Estimates from a network trained on simulations for known or invented materials (not simulated directly):

ZrCu5 on 4H-SiC(0001)
functional: ML-r²SCAN with HSE06 band edges
remark: this method failed a lab check
electron barrier height: 1.4 eV